Compound; Symmetry; System; Theory; Result
Ta7GdO19; P-6c2, No. 188; -; ML-r2SCAN; mean lattice thermal conductivity with one isotope of each element at 300 K by the Boltzmann equation in r2SCAN 2.2 W/(m K)
ordered SmZn0.5Cd0.5BiPdO5; P-1, No. 2; T/K = 300; ML-r2SCAN; isotopically pure lattice thermal conductivity 3 W/(m K)
DyKSb2S5; Pnma, No. 62; temperature: 300; ML-r2SCAN+rVV10; mean lattice thermal conductivity with one isotope of each element at 300 K by the Boltzmann equation in r2SCAN 1.0 W/(m K)
CeMn2Ge4O12; P-1; at 300 K; ML-r2SCAN; isotopically pure lattice thermal conductivity 3 W/(m K)
CdMnB2O5; P21/c; at 300 K; ML-r2SCAN+U; isotopically pure lattice thermal conductivity 2.9 W/(m K)
CrCo2AgS4; P-42m, No. 111; T/K = 300; ML-r2SCAN; isotopically pure lattice thermal conductivity 3.0 W/(m K)
Na2Ge2O5 (sodium digermanate); Pbcn, No. 60; temperature: 300; ML-r2SCAN; mean lattice thermal conductivity with one isotope of each element at 300 K by the Boltzmann equation in r2SCAN 2.2 W/(m K)
Ca3La4O9; Cc; -; ML-r2SCAN; mean lattice thermal conductivity with one isotope of each element at 300 K by the Boltzmann equation in r2SCAN 1.7 W/(m K)
MnGd2Te4; R-3m, No. 166; T/K = 300; ML-r2SCAN+rVV10; isotopically pure lattice thermal conductivity 1.8 W/(m K)
Cr11LiRb2S18; P-1, No. 2; T/K = 300; ML-r2SCAN; isotopically pure lattice thermal conductivity 4 W/(m K)
In2BaSiS6; P1, No. 1; T/K = 300; ML-r2SCAN; isotopically pure lattice thermal conductivity 0.7 W/(m K)
SnAl2ZnP4; I-4, No. 82; temperature: 300; ML-r2SCAN; mean lattice thermal conductivity with one isotope of each element at 300 K by the Boltzmann equation in r2SCAN 33 W/(m K)
CrCoS3; P2_1/m, No. 11; T/K = 300; ML-r2SCAN+rVV10; isotopically pure lattice thermal conductivity 20 W/(m K)
TiSnB2O6; P-1, No. 2; temperature: 300; ML-r2SCAN; mean lattice thermal conductivity with one isotope of each element at 300 K by the Boltzmann equation in r2SCAN 2.8 W/(m K)
Al2SrP2; P6_3/mmc, No. 194; T/K = 300; ML-r2SCAN+rVV10; isotopically pure lattice thermal conductivity 14 W/(m K)
Zn2MgLi4S5; P-4m2, No. 115; -; ML-r2SCAN+rVV10; mean lattice thermal conductivity with one isotope of each element at 300 K by the Boltzmann equation in r2SCAN 9 W/(m K)
ordered Mg0.5Zn0.5Po; P-4m2, No. 115; -; ML-r2SCAN; mean lattice thermal conductivity with one isotope of each element at 300 K by the Boltzmann equation in r2SCAN 7 W/(m K)
low-temperature Ag7PS6 argyrodite; -; T/K = 300; ML-r2SCAN; isotopically pure lattice thermal conductivity 0.32 W/(m K)
K2Se (potassium selenide); Fm-3m, No. 225; T/K = 300; ML-r2SCAN+rVV10; isotopically pure lattice thermal conductivity 4 W/(m K)
Mn2Cd4PdW2O14; Fmmm; at 300 K; ML-r2SCAN+U+rVV10; isotopically pure lattice thermal conductivity 2.7 W/(m K)
NbCaAsO6; P-3, No. 147; T/K = 300; ML-r2SCAN; isotopically pure lattice thermal conductivity 6 W/(m K)
FeInO3; R3m, No. 160; temperature: 300; ML-r2SCAN; mean lattice thermal conductivity with one isotope of each element at 300 K by the Boltzmann equation in r2SCAN 16 W/(m K)
Ba2HfOS3; Pnma; temperature: 300; ML-r2SCAN; mean lattice thermal conductivity with one isotope of each element at 300 K by the Boltzmann equation in r2SCAN 1.7 W/(m K)
Al3Te5; Pnnm; at 300 K; ML-r2SCAN+rVV10; isotopically pure lattice thermal conductivity 2.2 W/(m K)